Compound; Symmetry; Theory; Static ε_r
K₃Na₂AuP₂; P6₃/mmc; ML-r²SCAN and r²SCAN+rVV10; 11.6